These calculated values have been blurred a little, so none is exact.

The approximate r2SCAN+rVV10 with HSE06 band edges data give the barrier height for electrons going from ZrO₂ to NiWO₄ for NiWO₄(120)/cubic ZrO₂(110) as -1.01 eV.
Estimated upper bound on the 3D migration barrier for F migration by the interstitial mechanism in BeO (P63mc, wurtzite, charge -1) (approximate r2SCAN): about 0.85 eV.
Approximate r2SCAN energy on the N site in the fourth atomic layer of GaN relative to the main interface site for S in place of N at the interface of Al0.25Ga0.75N on GaN(0001) (2.85×10¹⁴ per cm²): about 0.0 eV.
Turning to interstitial Ar diffusion in titania (P4₂/mnm, rutile, charge state 0) (remark: In r2SCAN a form with the displaced host atom further from the guest, or the host further rearranged, lies up to 0.3 eV below the lowest compact form), the approximate r2SCAN E_m along [0 0 1] amounts to about 0.76 eV.
The predicted (+2/+1) level relative to the valence band maximum for the Ga(Al)-N(O) complex in α-aluminum oxide (R3̄c), using approximate r2SCAN, is about 0.31 eV.
The approximate HSE06 number for the E_b (energy released on pairing) for (Si(La)-Zr(La))⁺² formed from Si(La)⁺¹ + Zr(La)⁺¹ of the Si(La)-Zr(La) complex in A-lanthana is about 0.4 eV.
Using approximate r2SCAN (VASP, relaxed, cells: 2), we find that the segregation energy relative to the bulk for As for Si in the film (site 8, with 7 Ti and 1 Si as neighbours) at a contact of amorphous Ti0.50Si0.50 on Si, sample 1 is about -1.0 eV.
The table lists the approximate HSE06 E_b (energy released on pairing) for neutral defects for the Hf(Al)-V(N) complex in w-aluminum nitride as 2.08 eV.
With approximate dielectric-dependent hybrid + SOC, the barrier height for holes going from β-Al₀.₅In₀.₂₅Ga₁.₂₅O₃ to β-Ga₂O₃ for the β-Al₀.₅In₀.₂₅Ga₁.₂₅O₃–β-Ga₂O₃ heterointerface on a (2̄01) β-Ga₂O₃ substrate (remark: this method failed a lab check: barrier for holes) is 0.06 eV.
According to approximate HSE06 + SOC, the barrier height for holes going from Ge to AlAs₀.₆₈₇₅P₀.₃₁₂₅ for the Ge–AlAs₀.₆₈₇₅P₀.₃₁₂₅ heterointerface on a (110) Ge substrate equals 1.33 eV.
This section concerns the Ca(Al)-Zn(Al) complex in w-aluminum nitride, whose (0/-1) level relative to the valence band maximum in approximate PBE0 is about 1.51 eV.
With approximate r2SCAN, the metastable (+1/0) level relative to the valence band maximum for interstitial N next to interstitial N in monoclinic HfO2 (P21/c) is 0.4 eV.
For diffusion of Ag-site Cr via Ag vacancies in elemental silver (Fm3̄m, fcc), the monovacancy formation energy at the approximate r2SCAN level of theory is about 0.90 eV.
The short answer is that the approximate HSE06 + SOC barrier height for holes going from In₀.₄₃₇₅Al₀.₅₆₂₅As₀.₇₅Sb₀.₂₅ to InP for the In₀.₄₃₇₅Al₀.₅₆₂₅As₀.₇₅Sb₀.₂₅–InP heterointerface on a (001) InP substrate is 0.4 eV.
In the case of diffusion of Ca-site Cu via Ca vacancies in calcium fluoride (Fm3̄m, fluorite-type, charge state -2, unpaired electrons: 1), the energy barrier for three-dimensional migration from approximate HSE06 is 2.0 eV.
The minimum segregation energy that approximate r2SCAN assigns to arsenic in ruthenium at 550 K is -1.2 eV.
